Machine-learning estimates, not calculations

formula; space group; case; functional; result
rutile GeO2; -; In_Ge–V_Ge pair carrying total charge -5; ML-r2SCAN; migration barrier 2.55 eV
SiC; P63mc; substitutional Bi on the C sublattice diffusing with a C vacancy in the -1 charge state, 4H; ML-r2SCAN; migration enthalpy 4.9 eV
rutile SnO2; -; In_int(+1); estimated r2SCAN; migration enthalpy 0.74 eV
HfSiO4; I41/amd; +2 state of Te_O + V_O complex, zircon-type; ML-r2SCAN; long-range migration barrier 3.54 eV
zinc-blende ZnS; -; substitutional Hf on the Zn sublattice diffusing with a Zn vacancy in charge state -1; ML-r2SCAN; migration barrier 1.57 eV
C; Fd-3m; Zn on C moving with a neighbouring V_C with charge +2, diamond-cubic; ML-predicted HSE06; migration enthalpy 7.46 eV
bixbyite Sc2O3; -; As substituting O and migrating via a O vacancy with charge -1; ML-predicted r2SCAN; activation energy for migration 3.07 eV
ZrO2; -; W interstitial in the +6 charge state, tetragonal; ML-estimated r2SCAN; diffusion barrier 3.03 eV
zinc-blende ZnTe; -; interstitial Nb atoms [+1]; surrogate HSE06; energy barrier for diffusion (excluding formation) 1.23 eV
SiGe; F-43m; Cr migration by the interstitial mechanism, ordered zinc-blende, charge 0; estimated r2SCAN; diffusion barrier 0.82 eV
BN; -; interstitially diffusing Au in the 0 charge state, hexagonal; ML-estimated HSE06; rate-limiting migration barrier 0.24 eV
bixbyite Y2O3; -; +5 state of P on interstitial sites; ML-estimated HSE06; migration enthalpy 2.81 eV
garnet Y3Al5O12; -; Re_int in charge state 0; surrogate r2SCAN; long-range migration barrier 1.09 eV
MoS2; P63/mmc; O interstitial, q = -2, bulk 2H; ML-estimated r2SCAN; activation energy for migration 1.54 eV
Si2N2O; Cmc21; C_N-V_N pair, q = +2, orthorhombic; ML-r2SCAN; hopping barrier for long-range diffusion 3.67 eV
InP; -; Te_P–V_P pair, q = -2, zinc-blende; ML-predicted r2SCAN; migration energy 2.7 eV
Co; P63/mmc; Si hopping via vacancies, hcp, on Co's site, paired with a vacancy of Co; estimated r2SCAN; rate-limiting migration barrier 0.78 eV
wurtzite GaN; -; diffusing Ag interstitials with charge +1; surrogate HSE06; energy barrier for diffusion (excluding formation) 0.68 eV
germanium; -; Hf_Ge–V_Ge pair in the -1 charge state; surrogate r2SCAN; long-range migration barrier 1.6 eV
TaC; Fm-3m; vacancy-mediated Mg_Ta (V_Ta partner), rock-salt; estimated r2SCAN; rate-limiting migration barrier 4.78 eV
YF3; Pnma; Sb atom at an interstitial site with charge +3, orthorhombic; ML-estimated r2SCAN; hopping barrier for long-range diffusion 1.54 eV
BeO; -; +1 state of As(O) diffusing via V(O), wurtzite; ML-predicted r2SCAN; long-range migration barrier 3.29 eV
θ-Al2O3; -; Cr in interstitial configuration [+2]; ML-estimated r2SCAN; migration barrier 0.93 eV
WS2; -; Sn on interstitial sites with charge +2, bulk 2H; ML-predicted r2SCAN; migration barrier 1.47 eV